According to ML-r2SCAN meta-GGA, tetragonal HfGeO4 (I41md) (remark: without LO-TO splitting) has a highest phonon wavenumber at q = 0 (without LO–TO splitting) of 823 cm⁻¹.
At the ML-r2SCAN meta-GGA level, orthorhombic Ba3Zr2O7 (Ccce) shows a formation energy of -3.48 eV atom⁻¹.
According to ML-r2SCAN meta-GGA, monoclinic Mg2TeO5 (C2/c) has an isotropic average of the lattice thermal conductivity tensor at 300 K without isotopic disorder (phonon Boltzmann equation, r2SCAN meta-GGA) of 10.4 W/(m·K).
At the ML-HSE06 hybrid DFT level, tetragonal Au2InBSe4 (I-4) shows a predicted E_g of 0.31 eV.
At the ML-r2SCAN+rVV10 with HSE06 band edges level, ScAl3(100) deposited on SrZn2As2(0001) (remark: this method failed a lab check) shows an n-SBH of 0.55 eV.
According to ML-r2SCAN meta-GGA, Na2BiFeSe4 (P21/c) has a predicted E_g of 1.16 eV.
At the ML-r2SCAN+U level, rhombohedral Sr3V5Si10Mo2O35 (R-3) (remark: without LO-TO splitting) shows a highest phonon wavenumber at q = 0 (without LO–TO splitting) of 1108 cm⁻¹.
At the ML-r2SCAN with HSE06 band edges level, B on Cu's site in Cu2B2TeSe3 (C2) (in the growth that favours it most) (remark: further charges may be stable) shows a formation energy with the Fermi level at midgap of 2.96 eV.
According to ML-HSE06 + spin-orbit coupling, the AlxGa1−xN (x = 0.5)–In0.3125Al0.1875Ga0.5N heterointerface, strained to GaN (0001) (remark: this method failed a lab check) has a ΔE_c (second layer relative to the first layer) of -1.20 eV.
At the ML-r2SCAN meta-GGA level, tetragonal BaSrAl4Ga4Sb4O24 (I4/m) shows an ion-clamped dielectric constant of 3.55.
At the ML-r2SCAN+U level, orthorhombic Hf2TiO5 (Pca21) shows an electron effective mass m* of 2.53 m₀.
According to ML-r2SCAN+rVV10, glassy Ge–Sb–Te–S (15 at.% Ge, 33 at.% Sb, 8 at.% Te and 44 at.% S) (remark: a learned potential made the glass) has a mass density of 4.36 g/cm^3.
At the ML-r2SCAN+U+rVV10 level, MnPtCl4 (C2/m) shows an effective mass (holes) of 2.55 m₀.
According to ML-r2SCAN+rVV10, Nb2NiS6 in bilayer form (remark: this method failed a lab check) has a work of separation of 0.340 J/m2.
At the ML-r2SCAN with HSE06's shift level, amorphous Ba49Si23Hf21La7 oxide (remark: a learned potential made the glass; this method failed a lab check) shows a predicted Tauc optical gap of 5.37 eV.
At the ML-HSE06 hybrid DFT level, glassy Si0.52La0.44Ti0.04Ox (remark: a learned potential made the glass) shows a predicted band gap including tail states of 5.34 eV.